Output of a DFT surrogate for possibly hypothetical materials (not simulated directly).

When B6 Ba1 Ge2 in R3m, rhombohedral is calculated with ML-r2SCAN, the electronic permittivity by r2SCAN is 8.2. When LiAuGe2Cl6 in Pa-3 is calculated with ML-r2SCAN, the electronic permittivity by r2SCAN is 3.31. When Ba1 O6 Sb1 Sm1 Sr1 in F-43m, cubic is calculated with ML-r2SCAN, the electronic permittivity by r2SCAN is 3.88. We ran ML-HSE06 on Gd1 Ge2 O7 P1 in P63mc, hexagonal and found that its electronic permittivity is 3.14. We ran ML-r2SCAN on KAgCO3 (silver potassium carbonate) in Ibca, orthorhombic and found that its electronic permittivity by r2SCAN is 3.00. We ran ML-r2SCAN and r2SCAN+rVV10 on Cd1 Hf1 Mg7 S10 in C2/c, monoclinic and found that its electronic permittivity is 5.70. When NaGaCO4 in Pnma is calculated with ML-r2SCAN+U and HSE06, the electronic permittivity is 2.76. We ran ML-r2SCAN+U and HSE06 on Al6 Ni2 O11 in P-3, trigonal and found that its electronic permittivity is 3.26. When RaNi(CrO4)2 in C2/m is calculated with ML-r2SCAN+U and HSE06, the electronic permittivity is 3.62. We ran ML-r2SCAN on Ir6 Mo2 O20 Sn1 Sr4 in C2/c, monoclinic and found that its electronic permittivity is 6.83. When K2La6Si3GeO23 in P213 is calculated with ML-HSE06, the electronic permittivity is 3.16. We ran ML-r2SCAN on Ga1 O4 Sc2 in Cmce, orthorhombic and found that its electronic permittivity by r2SCAN is 4.84. We ran ML-HSE06 on ordered Ag3Ta0.5Nb0.5S4 in P-4m2, tetragonal and found that its electronic permittivity is 4.40. When K2 S4 Si1 in C2/m, monoclinic is calculated with ML-r2SCAN and r2SCAN+rVV10, the electronic permittivity is 3.64. We ran ML-r2SCAN on Ag1 Be1 Cu1 Ge1 S4 in I-4, tetragonal and found that its electronic permittivity by r2SCAN is 7.15. We ran ML-HSE06 on Cd1 Cl6 Mn1 Pb1 in Pmn21, orthorhombic and found that its electronic permittivity is 3.59.